{"formula": "tetragonal La2AgGa3Al4", "sg": "P-4m2", "xc": "ML-r2SCAN", "bulk-to-shear modulus ratio": 1.81}
{"formula": "trigonal Cu6In", "sg": "P-3m1", "xc": "ML-r2SCAN", "ε″ (interband, 1.25 eV)": 5.48}
{"formula": "film of CsPbCl3(110) on CuGaSe2(101)", "xc": "ML-r2SCAN+rVV10", "shortest distance across the interface [angstrom]": 2.29}
{"formula": "SrBaZnP2", "sg": "Cmc21", "xc": "ML-r2SCAN+SOC", "coefficient α of the SOC-induced valence-band spin splitting [eV Å]": 0.1399}
{"formula": "Ir2InSi", "sg": "Pmmn", "xc": "ML-r2SCAN", "ε″ (interband, 5 eV)": 9.8}
{"formula": "monoclinic Y3Sn2N4", "sg": "C2/m", "xc": "ML-r2SCAN", "magnetic moment [Bohr magnetons per atom]": 0.000}
{"formula": "monoclinic MnCr(AsO4)2", "sg": "P21/m", "xc": "ML-r2SCAN+U", "m_dh* [m₀]": 7.0}
{"formula": "trigonal V3Si2Cr4", "sg": "P-3m1", "xc": "ML-r2SCAN", "cohesive energy E_c including the spin-orbit interaction [eV per atom]": 4.38}